Values estimated by a neural network for real and hypothetical materials:

Calculations on non-crystalline Ga$_{5}$Si$_{5}$Sb$_{29}$Se$_{61}$ (at.%) with ML-r2SCAN+D3 (remark: a learned potential made the glass) yield a predicted band gap (tail states excluded) of 1.6 eV.
With ML-HSE06, we obtain for amorphous Sb14Si5Se50Ga31 (remark: a learned potential made the glass) a predicted band gap (tail states excluded) of 2.2 eV.
Calculations on non-crystalline As$_{21}$Te$_{72}$Se$_{7}$ (at.%) with ML-HSE06 (remark: a learned potential made the glass) yield a predicted band gap (tail states excluded) of 1.3 eV.
Calculations on amorphous As67La18Sr15 oxide with ML-HSE06 (remark: a learned potential made the glass) yield a predicted E$_{g}$ (with band tails) of 4.7 eV.